# Neural-network predictions for known or invented materials (not simulated directly)

- a-SiC<sub>0.149</sub> (2.257 g/cm3): ML-r2SCAN+rVV10 (remark: a learned potential made the glass) E-modulus 121 GPa
- RuAl(110) on Ti-ended Ti2SnC(0001) (211 MAX structure): ML-r2SCAN+rVV10 (remark: this method failed a lab check) W<sub>sep</sub> 4.97 J/m^2
- ZrO<sub>2</sub> with a Hf<sub>3</sub>Ru overlayer, with 7 interfacial O atoms per nm²: ML-r²SCAN (remark: a learned potential made the glass) unrelaxed work of separation 3.77 J/m^2
- Te<sub>4</sub>O<sub>9</sub>(0001) [R-3] with a HoTl(110) [Pm-3m] overlayer: ML-r2SCAN+rVV10 with HSE06 band edges (remark: this method failed a lab check; 4f levels left out) n-SBH 0.29 eV
- P<sub>11</sub>H<sub>15</sub>N<sub>3</sub>O<sub>4</sub>Pu (P-1): ML-r2SCAN+rVV10 hole mass 25.3 m_0
- orthorhombic aluminium molybdate, Mn replacing Mo: ML-HSE06 (remark: further charges may be stable) (0/+1) CTL above the VBM 1.47 eV
- InAs0.5625P0.4375/In0.6875Ga0.3125P on In0.75Al0.25As(001): ML-HSE06+SOC (remark: this method failed a lab check) ΔE<sub>v</sub> (InAs<sub>0.5625</sub>P<sub>0.4375</sub> relative to In<sub>0.6875</sub>Ga<sub>0.3125</sub>P) 0.07 eV
- TiTc<sub>2</sub>N<sub>2</sub> (20-25) surface (P6<sub>3</sub>/mmc): ML-r²SCAN surface energy σ 2.35 J/m^2